These calculated values have been blurred a little, so none is exact.

The approximate hybrid DFT (HSE06) data give the energy of the highest saddle point for an impurity jump for N migration by the vacancy mechanism in SnO2 (P42/mnm, rutile, on O's site, paired with a vacancy of O, charge +1) as 1.9 eV.
For the interface of Si0.5Ge0.5 on Si(001) (remark: the alloy is an ordered stand-in), the conduction-band edge of Si0.5Ge0.5 above that of Si expected from approximate DFT (r2SCAN) is 0.12 eV.
Method: approximate r2SCAN+rVV10 with HSE06 band edges; property: conduction-band edge of MoS2 above that of MoTeSe; structure: MoS2 on MoTeSe; value: -0.19 eV.
Modelling the arsenic-phosphorus pair (As_Si–P_C) in 4H-silicon carbide (remark: As_Si–P_C(+2) can rearrange into a lower defect) with approximate DFT (r2SCAN), one finds that the lowest energy found at a separation of 3.61 Å relative to the nearest-neighbor pair (charge state +2) is about -0.1 eV.
Approximate hybrid DFT (HSE06) puts the binding energy for neutral defects (positive if bound) for the calcium-hafnium pair (Ca_Al–Hf_Al) in aluminum nitride at about 4.71 eV.
The approximate DFT (r2SCAN) data give the E_seg per defect for the Mo Σ3(111) CSL boundary with C solute in interstitial void no. 1 (3-fold simulation cell) as -1.83 eV.
What does approximate DFT (r2SCAN) give for the unrelaxed work of adhesion of crystalline PtTa/HfO2, with 4.5 O/nm² at the interface (remark: a learned potential made the glass)? 3.4 J/m².
Here the conduction-band edge of In0.3125Ga0.6875As0.125P0.8125Sb0.0625 above that of In0.0625Al0.875Ga0.0625As for the In0.0625Al0.875Ga0.0625As/In0.3125Ga0.6875As0.125P0.8125Sb0.0625 interface, coherently strained to (110)-oriented GaAs is given by approximate HSE06 + SOC as 0.31 eV.
